ML-r2SCAN+rVV10 predicts that the (110) face of NaAsTe (I-4) has a surface energy of 0.3 J/m2. ML-DFT-r2SCAN gives the (110) face of YMoSi3 (P-421m) a surface energy of 1.5 J/m2. ML-DFT-r2SCAN predicts that the (001) face of Au2InAl2Sn (P-4m2) has a surface energy of 1.0 J/m2. ML-DFT-r2SCAN predicts that the (121) face of NaCa4Zn4 (Pnma) has a surface energy of 0.6 J/m2. ML-DFT-r2SCAN gives the (112) face of Sr2Cu3AgGa4 (P-4m2) a surface energy of 0.9 J/m2. ML-r2SCAN+rVV10 predicts that the (310) face of cubic perovskite RbPaO3 has a surface energy of 1.2 J/m2. ML-DFT-r2SCAN predicts that the (100) face of Au4TlAs3 (Imm2) has a surface energy of 0.4 J/m2. ML-DFT-r2SCAN gives the (210) face of K6BaI8 (Fm-3m) a surface energy of 0.2 J/m2. ML-DFT-r2SCAN predicts that the (211) face of Gd3Au3Bi4 (I-43d) has a surface energy of 0.9 J/m2. ML-DFT-r2SCAN gives the (001) face of Y5As4Se (Immm) a surface energy of 0.8 J/m2. ML-DFT-r2SCAN predicts that the (0001) surface of Ti2W4CoAl (R-3m) has a surface energy of 2.7 J/m2. ML-r2SCAN+rVV10 gives the (112) face of In2Ge2Bi (I41/amd) a surface energy of 0.5 J/m2. ML-DFT-r2SCAN gives the (103) surface of SrPt4Al (P4/mmm) a surface energy of 1.3 J/m2. ML-DFT-r2SCAN predicts that the (221) surface of Pd5InAl2 (Cmmm) has a surface energy of 1.3 J/m2. ML-DFT-r2SCAN gives the (31-1) surface of DyBO3 (C2/c) a surface energy of 1.0 J/m2. ML-DFT-r2SCAN predicts that the (110) surface of SrCuTi2O6 (C2/c) has a surface energy of 0.8 J/m2.